Estimated by a model fitted to DFT

monoclinic HfO2 in P21/c, Be on Hf's site next to N on O's site; estimated HSE06 (remark: shallow levels aren't counted); (-3/0) CTL above the VBM 2.75 eV
h-BN in P63/mmc, Fe on B's site next to interstitial H; estimated HSE06 (remark: shallow levels aren't counted); (-2/-1) CTL above the VBM 4.87 eV
tetragonal strontium titanium trioxide, niobium substituting for strontium adjacent to sulfur substituting for oxygen (NbSr–SO); ML-predicted HSE06 (remark: shallow levels aren't counted); (+7/+8) CTL above the VBM 0.13 eV
monoclinic gallium sesquioxide, nitrogen in an interstitial position adjacent to the oxygen self-interstitial (Nᵢ–Oᵢ); estimated HSE06 (remark: shallow levels aren't counted); (-1/0) CTL above the VBM 2.66 eV
α-quartz SiO2 in P3221, vacancy of Si next to interstitial K; surrogate HSE06 (remark: shallow levels aren't counted); (-1/0) CTL above the VBM 3.03 eV
2H-tungsten(IV) selenide, germanium substituting for tungsten adjacent to manganese in an interstitial position (Ge_{W}–Mnᵢ); ML-HSE06 (remark: shallow levels aren't counted); (0/+1) CTL above the VBM 0.89 eV
alpha-aluminum(III) oxide, lithium substituting for aluminum adjacent to nitrogen in an interstitial position (Li_{Al}–Nᵢ); surrogate HSE06 (remark: shallow levels aren't counted); (-1/0) CTL above the VBM 2.66 eV
beta-trisilicon tetranitride, gallium substituting for silicon adjacent to rhenium substituting for silicon (GaSi–ReSi); ML-predicted HSE06 (remark: shallow levels aren't counted); (-3/-2) CTL above the VBM 5.66 eV
cubic diamond (carbon), substitutional oxygen dopant adjacent to nitrogen in an interstitial position (O_{C}–Nᵢ); surrogate HSE06 (remark: shallow levels aren't counted); (0/+1) CTL above the VBM 1.8 eV
ordered Hf₀.₅Zr₀.₅O₂ in Pc, magnesium substituting for hafnium adjacent to zinc substituting for hafnium (MgHf–ZnHf), chemically ordered alloy; surrogate HSE06 (remark: shallow levels aren't counted); (-4/-2) CTL above the VBM 1.83 eV
wurtzite zinc monoxide, silicon substituting for zinc adjacent to chromium in an interstitial position (Si_{Zn}–Crᵢ); estimated HSE06 (remark: shallow levels aren't counted); (+2/+3) CTL above the VBM 1.31 eV
zinc-blende cadmium(II) telluride, iodine substituting for tellurium adjacent to titanium substituting for cadmium (ITe–TiCd); ML-HSE06 (remark: shallow levels aren't counted); (+1/+3) CTL above the VBM 0.31 eV
α-gallium mononitride, indium substituting for gallium adjacent to chlorine in an interstitial position (In_{Ga}–Clᵢ); ML-estimated HSE06 (remark: shallow levels aren't counted); (0/+1) CTL above the VBM 2.3 eV
alpha-beryllium monoxide, indium substituting for beryllium adjacent to zirconium substituting for beryllium (InBe–ZrBe); ML-HSE06 (remark: shallow levels aren't counted); (-2/-1) CTL above the VBM 8.92 eV
baddeleyite (zirconium(IV) oxide), phosphorus substituting for zirconium adjacent to the oxygen self-interstitial (P_{Zr}–Oᵢ); estimated HSE06 (remark: shallow levels aren't counted); (+1/+2) CTL above the VBM 1.03 eV
B1 magnesium monoxide, titanium substituting for magnesium adjacent to chromium in an interstitial position (Ti_{Mg}–Crᵢ); ML-predicted HSE06 (remark: shallow levels aren't counted); (+3/+4) CTL above the VBM 2.15 eV
wurtzite AlN in P63mc, La on Al's site next to W on Al's site; ML-predicted HSE06 (remark: shallow levels aren't counted); (-1/0) CTL above the VBM 4.79 eV
bixbyite diindium trioxide, molybdenum substituting for indium adjacent to copper in an interstitial position (Mo_{In}–Cuᵢ); estimated HSE06 (remark: shallow levels aren't counted); (+3/+4) CTL above the VBM 1.19 eV
rutile germanium(IV) oxide, aluminum substituting for germanium adjacent to sodium substituting for germanium (AlGe–NaGe); ML-predicted HSE06 (remark: shallow levels aren't counted); (-3/-2) CTL above the VBM 1.85 eV
CuAu-type In₀.₅Ga₀.₅As, fluorine substituting for arsenic adjacent to manganese substituting for gallium (FAs–MnGa), chemically ordered alloy; surrogate HSE06 (remark: shallow levels aren't counted); (0/+1) CTL above the VBM 0.6 eV
A-lanthanum sesquioxide, scandium substituting for lanthanum adjacent to hydrogen in an interstitial position (Sc_{La}–Hᵢ); surrogate HSE06 (remark: shallow levels aren't counted); (-1/+1) CTL above the VBM 3.47 eV
cubic scandium sesquioxide, nitrogen substituting for oxygen adjacent to strontium substituting for scandium (NO–SrSc); ML-HSE06 (remark: shallow levels aren't counted); (+4/+5) CTL above the VBM 0.07 eV
cuprite (red copper oxide), gallium substituting for copper adjacent to tungsten substituting for copper (GaCu–WCu); surrogate HSE06 (remark: shallow levels aren't counted); (+1/+2) CTL above the VBM 0.67 eV
tetragonal rutile tin(IV) oxide, fluorine substituting for oxygen adjacent to silicon substituting for tin (FO–SiSn); surrogate HSE06 (remark: shallow levels aren't counted); (+1/+2) CTL above the VBM 0.11 eV